amorphous HfO₂ covered by W₃Si was studied in ML-r2SCAN (remark: a learned potential made the glass; this method failed a lab check), where its effective work function equals 4.0 eV.
amorphous ZrO₂ covered by crystalline HfNbN₂ was studied in ML-r2SCAN (remark: a learned potential made the glass; this method failed a lab check), where its effective work function equals 3.8 eV.